Nb(110)/ReB₂(101̄0) / ML-r²SCAN+rVV10 (remark: this method failed a lab check) / separation work: 5.48 J m⁻²
V(110) on CaSnO3(001) (orthorhombic perovskite structure) / ML-r²SCAN+rVV10 (remark: this method failed a lab check) / separation work: 4.20 J m⁻²
Ba(110)/N-terminated tungsten carbide-structured TaN(0001) / ML-r²SCAN+rVV10 (remark: this method failed a lab check) / separation work: 3.14 J m⁻²
Ag(001)/Sr-terminated SrSnO₃(010) / ML-r²SCAN+rVV10 (remark: this method failed a lab check) / separation work: 0.70 J m⁻²
Ta(110) on TaN(110) (rock salt structure) / ML-r²SCAN+rVV10 (remark: this method failed a lab check) / separation work: 4.59 J m⁻²
TiN(001)/MoB₂(101̄4) / ML-r²SCAN+rVV10 (remark: this method failed a lab check) / separation work: 2.14 J m⁻²
Ga(010)/Y-terminated YB₂(112̄1) / ML-r²SCAN+rVV10 (remark: this method failed a lab check) / separation work: 2.12 J m⁻²
Ag(111)/YTaO₄(1̄11) / ML-r²SCAN+rVV10 (remark: this method failed a lab check) / separation work: 0.60 J m⁻²
Cr(110) on LaGaO3(120) (orthorhombic perovskite structure) / ML-r²SCAN+rVV10 (remark: this method failed a lab check) / separation work: 2.25 J m⁻²
Rh(001)/HfN(001) / ML-r²SCAN+rVV10 (remark: this method failed a lab check) / separation work: 4.54 J m⁻²
K(110)/Sc-terminated ScB₂(112̄1) / ML-r²SCAN+rVV10 (remark: this method failed a lab check) / separation work: 0.63 J m⁻²
Os(0001) on BaO(001) (rock salt structure) / ML-r²SCAN+rVV10 (remark: this method failed a lab check) / separation work: 0.98 J m⁻²
Sb(0001) on ZrSiO4(100) (zircon structure) / ML-r²SCAN+rVV10 (remark: this method failed a lab check) / separation work: 0.35 J m⁻²
Pb(111)/RuB₂(110) / ML-r²SCAN+rVV10 (remark: this method failed a lab check) / separation work: 1.60 J m⁻²
Ir(111)/NiSi(011) / ML-r²SCAN+rVV10 (remark: this method failed a lab check) / separation work: 4.06 J m⁻²
TiAl(101)/W₂C(101) / ML-r²SCAN+rVV10 (remark: this method failed a lab check) / separation work: 4.25 J m⁻²
W(110) on Pb-ended PbTiO3(100) (tetragonal perovskite structure) / ML-r²SCAN+rVV10 (remark: this method failed a lab check) / separation work: 1.28 J m⁻²
Ir(001)/Ti-terminated Ti₅Si₃(101̄1) / ML-r²SCAN+rVV10 (remark: this method failed a lab check) / separation work: 5.68 J m⁻²
Na(110)/Si-terminated Mo₃Si(110) / ML-r²SCAN+rVV10 (remark: this method failed a lab check) / separation work: 1.31 J m⁻²
Ir(001)/Mo-terminated MoB₂(0001) / ML-r²SCAN+rVV10 (remark: this method failed a lab check) / separation work: 6.31 J m⁻²
K(110)/NaCl(110) / ML-r²SCAN+rVV10 (remark: this method failed a lab check) / separation work: 0.24 J m⁻²
Mo(110) on B-ended ReB2(0001) (rhenium diboride structure) / ML-r²SCAN+rVV10 (remark: this method failed a lab check) / separation work: 4.77 J m⁻²
Pd(001)/rutile-structured TiO₂(100) / ML-r²SCAN+rVV10 (remark: this method failed a lab check) / separation work: 0.92 J m⁻²
Nb(110)/YB₆(111) / ML-r²SCAN+rVV10 (remark: this method failed a lab check) / separation work: 3.39 J m⁻²